Properties predicted by machine learning for materials that may not exist (not calculations)

| Formula | Space group | Theory | CIELAB lightness |
|---|---|---|---|
| Ti10Ge3Ta3 | P-62m | ML-DFT-r2SCAN | 79.8 |
| Co5Nb | Cmmm | ML-DFT-r2SCAN | 81.9 |
| AuZr2B2 | Cmmm | ML-DFT-r2SCAN | 70.0 |
| GaPtCr4 | Fd-3m | ML-DFT-r2SCAN | 78.4 |
| CuLi | P-6m2 | ML-DFT-r2SCAN | 88.0 |
| YMgPtAg | F-43m | ML-DFT-r2SCAN | 79.2 |
| PdCaGe11 | C2/m | ML-DFT-r2SCAN | 78.0 |
| K2Pd2Ge | Immm | ML-DFT-r2SCAN | 73.1 |